Machine-learning estimates for materials that may not exist

crystal; symmetry; method; shear modulus [GPa]
AsPCl5F5; P1; ML-r2SCAN+rVV10; 3.9
Y6CoRh5; Cmmm; ML-r²SCAN; 43